Within ML-r2SCAN, amorphous Al$_{0.73}$Si$_{0.27}$O$_{0.904}$N$_{0.487}$ (remark: a learned potential made the glass) is found to have a formation energy of -2.35 eV/atom.

amorphous Si$_{15}$Ge$_{17}$Se$_{68}$ was studied in ML-r2SCAN+D3 (remark: a learned potential made the glass), where its formation energy equals -0.26 eV/atom.

Within ML-r2SCAN+D3, amorphous As$_{12}$Ge$_{45}$Sb$_{12}$O$_{26}$S$_5$ (remark: a learned potential made the glass) is found to have a formation energy of -0.40 eV/atom.

Within ML-r2SCAN, amorphous Si$_{0.48}$Y$_{0.29}$Ti$_{0.23}$O$_{1.565}$N$_{0.193}$ (remark: a learned potential made the glass) is found to have a formation energy of -3.01 eV/atom.